Every entry in this file is a machine-learned estimate of what the listed functional would return, not a calculated or measured result. Some random noise has been added.

What does estimated HSE give for the E_bind (neutral defects, energy released on pairing) of the complex formed by a substitutional ruthenium impurity at the aluminum site and a substitutional carbon impurity at the lanthanum site in rhombohedral LaAlO₃? 0.6 eV.
Next is ZrO₂(101) (tetragonal zirconia type) coated with Ni(001), with 5.5e14 atoms/cm² of B at the boundary (remark: not checked against measurements), where estimated r²SCAN puts the relaxed work of separation (cost per unit area of detaching the film, with the impurity on the more favourable face) at 1.1 J/m².
Estimated binding energy for neutral pair from neutral constituents (energy released on pairing) for the Co_{i}–P_{O} center in tetragonal strontium titanate (estimated HSE): about 2.7 eV.
The short answer is that the estimated r²SCAN bulk-to-interface segregation energy for S on a host lattice site at the interface of ScSi on Ge(100) (remark: an idealized interface) is -3.5 eV.
The association energy (neutral pair from neutral constituents, energy cost of separating the pair) for Sc(i)–Sr(Si) in zinc-blende Si0.5Ge0.5 (an ordered alloy), according to estimated HSE, is 2.7 eV.
For a system consisting of interstitial Pt at the boundary between SiGe(110) and a film of TiAl (remark: an idealized interface), the estimated r²SCAN segregation energy (dopant energy at the best interface site minus that inside the semiconductor) is -2.41 eV.
Our estimated HSE estimate of the E<sub>bind</sub> for neutral defects (positive if bound) for Re on Ge's site next to interstitial Na in diamond-cubic Ge (Fd-3m) is about 0.9 eV.
In estimated r²SCAN, the segregation energy (dopant energy at the best interface site minus that inside the semiconductor) associated with interstitial Al at the interface that Si(110) forms with NbGe₂ (CrSi2 type) (remark: an idealized interface) is about -2.45 eV.
The predicted interface segregation energy (referenced to the dopant inside the semiconductor, negative if the best interface site attracts it) for an interstitial Cl atom at the interface between LaOs₂ and Si(111) (remark: an idealized interface), using estimated r²SCAN, is -3.0 eV.
This section concerns an interstitial Pd atom at the interface that Si(110) forms with Gd₃Si₅ (remark: an idealized interface), whose best-site segregation energy (interface minus semiconductor interior) in estimated r²SCAN is -2.7 eV.
[estimated HSE] The total binding energy (energy released on assembling the neutral cluster from isolated neutral defects) for the Be2Mg2V cluster in diamond-cubic germanium (Fd-3m) is 2.74 eV.
Estimated r²SCAN predicts the interfacial segregation energy (energy at the preferred interface site, taking the semiconductor interior as zero) for the C interstitial at the interface that Ge(100) forms with Yb₃Si₅ (remark: an idealized interface) to be -2.03 eV.
The estimated HSE value of the Eb (neutral pair from neutral constituents, energy cost of separating the pair) for a substitutional gold dopant complexed with interstitial tungsten in Si-I is 1.6 eV.
The table lists the estimated r²SCAN relaxed separation work (lower of the values for leaving the impurity on the film or on the substrate) for Pt(111)/ZrO₂(210) (polar orthorhombic hafnia type) with O at an areal density of 8.6 nm^-2 between film and substrate (remark: not checked against measurements) as 0.74 J/m².
With exchange and correlation described by estimated HSE, the E_bind for neutral pair from neutral constituents (> 0 is attractive) for a complex of a Mo interstitial and a B interstitial in diamond-cubic germanium is about 2.2 eV.
Evaluating the binding energy (neutral pair from neutral constituents, positive = bound) for a Ni–W defect pair (Ni_Ge–W_Si) in zinc-blende SiGe (ordered mixed crystal) with estimated HSE gives 1.1 eV.
With exchange and correlation described by estimated HSE, the trapping energy (energy released when the neutral cluster binds one more neutral interstitial) for the complex formed when interstitial Fe joins a monovacancy with four Bi substituted in its first shell in Ge is 0.6 eV.
According to estimated HSE, the E_bind (neutral pair from neutral constituents, positive means attraction) for a defect pair of a nitrogen substitutional on silicon and an interstitial tungsten atom in zinc-blende SiGe (long-range-ordered alloy) equals 2.4 eV.
